Estimates for ideal, clean interfaces

* R-3m PdCoO2(01-15) on P-3m1 BaMg2Bi2(0001): ML-predicted r2SCAN+rVV10 (remark: this method failed a lab check: work of separation) work of separation 2.2 J/m²
* AlAs(110) deposited on BiInO<sub>3</sub>(100): ML-predicted r2SCAN+rVV10 work of separation 1.9 J/m²
* MnSb(10-10) deposited on hexagonal NbN(10-10): ML-predicted r2SCAN+rVV10 work of separation 1.5 J/m²
* P63/mmc Hf2S(0001) on P21/m HfTe3(001): ML-predicted r2SCAN+rVV10 work of separation 2.4 J/m²